| Crystal | Symmetry | System | Functional | Result |
|---|---|---|---|---|
| calcium telluride Ca3Te4 | R-3, no. 148 | (10-11) surface plane | ML-RPBE | adsorption energy of C by RPBE 4.28 eV |
| ZnAg3 intermetallic | Pm-3m, no. 221 | (111) surface plane | ML-r2SCAN meta-GGA | adsorption energy of NH3 by r2SCAN -0.51 eV |
| Fe5Co5Ge2Pt8 | C2/m | (100) surface | an ML model of the study of adsorption in HSE06 (starting from r2SCAN+rVV10's structures) | adsorption energy of O by HSE06 0.85 eV |
| Mn5Al6 | Immm | (001) surface | ML-RPBE | adsorption energy of OH by RPBE -0.76 eV |
| Cs2Sb4RhC5O3 | Cmmm, no. 65 | (112) surface plane | ML-RPBE | adsorption energy of CO by RPBE -0.67 eV |
| hafnium tungsten nitride HfWN | P4/nmm, no. 129 | (001) surface plane | ML-RPBE | adsorption energy of H by RPBE 0.40 eV |
| yttrium cerium nitride YCe3N4 | Pm-3m, no. 221 | (100) surface plane | ML-r2SCAN meta-GGA | adsorption energy of O by r2SCAN -1.50 eV |
| ZrLi2GeTe3O12 | Pnn2, no. 34 | (100) surface plane | ML-RPBE | adsorption energy of H by RPBE -0.60 eV |